Surrogate-model predictions

| compound | symmetry | system | method | remark | result |
|---|---|---|---|---|---|
| c-In2O3 | - | nearest-neighbour configuration of the Li_In substitutional defect and Mn at a site normally held by In | estimated HSE06 | shallow levels aren't counted | energy of the -1/-2 transition below the conduction band bottom 0.23 eV |
| wurtzite BeO | - | Ca_Be-F_O pair | ML-estimated HSE06 | shallow levels aren't counted | -3/-5 transition level relative to the CBM (downward) 0.01 eV |
| bulk 2H-WS2 | - | nearest-neighbour pair of H at an interstitial site and an interstitial Cu atom | estimated HSE06 | shallow levels aren't counted | ε(+2/0) measured down from the conduction band edge 1.25 eV |
| 4H-SiC | - | first-neighbour pair formed by S substituting for Si and N occupying one C site | ML-estimated HSE06 | shallow levels aren't counted | ε(+3/+2) measured down from the conduction band edge 2.78 eV |
| wurtzite AlN | - | complex of substitutional Be on the Al site and Si at a site normally held by N at nearest-neighbour separation | ML-predicted HSE06 | shallow levels aren't counted | CBM-referenced depth of ε(+1/0) 3.67 eV |
| alpha-quartz SiO2 | P3221 | complex of K at an interstitial site and Na on the Si sublattice at nearest-neighbour separation | ML-predicted HSE06 | shallow levels aren't counted | transition level below conduction band (+1/0) 6.73 eV |
| hexagonal La2O3 | P-3m1 | extra, interstitial F atom beside a C interstitial | surrogate HSE06 | shallow levels aren't counted | transition level below conduction band (+3/+1) 2.36 eV |
| β-Si3N4 | - | substitutional C on the N site neighboring a vanadium interstitial | surrogate HSE06 | shallow levels aren't counted | transition level below conduction band (+2/+1) 5.2 eV |